Estimated by a model fitted to DFT

Formula	Symmetry	System	Functional	Result
wurtzite GaN	-	Sb_Ga substitutional defect immediately neighbouring the Ga_i defect	estimated HSE06	binding energy of the neutral pair 0.28 eV
BN	F-43m	Ta on B's site next to interstitial vanadium (V, which isn't a vacancy)	surrogate HSE06 hybrid DFT	association energy (energy cost of separating the pair) for Ta<sub>B</sub><sup>1+</sup> + vanadium<sub>i</sub><sup>1+</sup> -> (Ta<sub>B</sub>–vanadium<sub>i</sub>)<sup>2+</sup> 0.85 eV
cubic GaAs	-	V_Ga-Cr_i complex	estimated HSE06	pair binding energy at total charge 0 1.93 eV
litharge-type SnO	-	single S atom replacing O adjacent to one Ti atom in place of a host Sn atom	ML-HSE06	neutral binding energy 0.03 eV
α-Al2O3	-	complex of Si at a site normally held by Al and Be at a site normally held by Al at nearest-neighbour separation	ML-estimated HSE06	binding energy (positive if they attract) (between neutral defects) 7.13 eV
3C-SiC	-	complex of the Cl-on-Si substitution and the C monovacancy at nearest-neighbour separation	surrogate HSE06	E_B (neutral) 3.82 eV
monoclinic HfO2	-	one Ni atom in an interstitial position adjacent to one Na atom in place of a host Hf atom	surrogate HSE06	binding energy for E_F pinned at the conduction band's bottom 0.32 eV
beta-Ga2O3	C2/m	Se_O-Ga_i complex	ML-estimated HSE06	binding energy of the pair in charge state +1 0.34 eV